Estimates for ideal, clean interfaces

Crystal & Functional & Remark & Work of separation [J/m²] \\
\hline
monoclinic MoO2(010)/hexagonal SrIn2P2(0001) junction & surrogate r²SCAN+rVV10 & this method failed a lab check: work of separation & 1.46 \\
orthorhombic MoO3(100)/monoclinic Ga2Se3(010) junction & surrogate r²SCAN+rVV10 & - & 0.31 \\
trigonal IrGe4(10-11)/cubic NbN(100) junction & surrogate r²SCAN+rVV10 & - & 1.76 \\
interface between Sr(111) and Mg-terminated MgB2(0001) & surrogate r²SCAN+rVV10 & this method has passed no lab check, and failed one on pairs that react & 1.12 \\
Pbcn Mo2C(010) on Im-3m Ta(111) & surrogate r²SCAN+rVV10 & - & 5.49 \\
Pnna BiTaO4(010) on R-3m RbHoS2(10-14) & surrogate r²SCAN+rVV10 & - & 0.48 \\
orthorhombic CaAg(001)/cubic Rb2Se(111) junction & surrogate r²SCAN+rVV10 & this method failed a lab check: work of separation & 0.41 \\
interface between W(110) and B-terminated YB2(0001) & surrogate r²SCAN+rVV10 & this method has passed no lab check, and failed one on pairs that react & 6.55 \\
hexagonal Pm(0001)/cubic NiAl(110) junction & surrogate r²SCAN+rVV10 & - & 2.82 \\
tetragonal Zr3Ge(100)/tetragonal Sr3Ti2O7(001) junction & surrogate r²SCAN+rVV10 & this method failed a lab check: work of separation & 2.1 \\
rock-salt InTe(110)/hexagonal AlB2(10-12) junction & surrogate r²SCAN+rVV10 & - & 1.08 \\
orthorhombic Cu2SnTe3(010)/orthorhombic CaTiO3(100) junction & surrogate r²SCAN+rVV10 & this method failed a lab check: work of separation & 0.36 \\
P63/mmc Mg(10-11) on Pm-3m SrMg(110) & surrogate r²SCAN+rVV10 & - & 1.24 \\
cubic ScB12(100)/cubic MgS(100) junction & surrogate r²SCAN+rVV10 & this method failed a lab check: work of separation & 1.1 \\
P-6m2 NbN(10-12) on Pm-3m CsBr(110) & surrogate r²SCAN+rVV10 & this method failed a lab check: work of separation & 1.01 \\
Pm-3m LuMg(110) on R-3m RbLaS2(10-14) & surrogate r²SCAN+rVV10 & this method failed a lab check: work of separation & 0.77 \\